Estimates from a network trained on simulations for materials that may not exist:

[ML-HSE] BaSrMg2Nb2O9 (space group P-1): estimated lowest direct energy gap with spin–orbit effects = 4.71 eV